Estimates for ideal, clean interfaces

{"formula": "TaN(11-20) (P-6m2) grown on SrAgP(0001)", "xc": "ML-predicted r2SCAN+rVV10", "remark": "this method failed a lab check: work of separation", "work per unit area to separate the interface into two free surfaces [J m⁻²]": 2.2}
{"formula": "Fd-3m ZrW2(110) on Fd-3m Ca2Nb2O7(110)", "xc": "ML-predicted r2SCAN+rVV10", "remark": "this method failed a lab check: work of separation", "work per unit area to separate the interface into two free surfaces [J m⁻²]": 2}
{"formula": "TaC(100) grown on LaNi2(100)", "xc": "ML-predicted r2SCAN+rVV10", "work per unit area to separate the interface into two free surfaces [J m⁻²]": 2.8}
{"formula": "Nb5Si3(110) grown on ZrN(100)", "xc": "ML-predicted r2SCAN+rVV10", "work per unit area to separate the interface into two free surfaces [J m⁻²]": 2.5}
{"formula": "Yb(111) grown on Bi4Se3(0001)", "xc": "ML-predicted r2SCAN+rVV10", "work per unit area to separate the interface into two free surfaces [J m⁻²]": 1.4}
{"formula": "AgCuS(010) grown on Na2O(110)", "xc": "ML-predicted r2SCAN+rVV10", "work per unit area to separate the interface into two free surfaces [J m⁻²]": 0.8}
{"formula": "Rb2S(110) grown on La2TiO5(001)", "xc": "ML-predicted r2SCAN+rVV10", "work per unit area to separate the interface into two free surfaces [J m⁻²]": 1}
{"formula": "Ce(001) in contact with Hf-terminated HfB2(0001)", "xc": "ML-predicted r2SCAN+rVV10", "remark": "this method has passed no lab check, and failed one on pairs that react", "reversible work per unit area to separate the interface into two free surfaces [J m⁻²]": 2.9}
{"formula": "Ta(100) grown on HfSi2(010)", "xc": "ML-predicted r2SCAN+rVV10", "work per unit area to separate the interface into two free surfaces [J m⁻²]": 4.5}
{"formula": "Au(100) grown on SrF2(110)", "xc": "ML-predicted r2SCAN+rVV10", "remark": "this method failed a lab check: work of separation", "work per unit area to separate the interface into two free surfaces [J m⁻²]": 0.5}
{"formula": "MgH2(110) grown on Ba2HfS4(110)", "xc": "ML-predicted r2SCAN+rVV10", "work per unit area to separate the interface into two free surfaces [J m⁻²]": 0.8}
{"formula": "TiRu(111) grown on CeO2(111)", "xc": "ML-predicted r2SCAN+rVV10", "remark": "this method failed a lab check: work of separation", "work per unit area to separate the interface into two free surfaces [J m⁻²]": 2.5}